Predictions of a model fitted to DFT (not simulated directly).

We ran ML-RPBE on the Fe3Ni4C2 (01-13) surface [P-3m1] and found that its work function φ is 4.54 eV.
We ran ML-DFT (r2SCAN) on the CeOsFe3 (100) surface [I4mm] and found that its work function φ is 3.63 eV.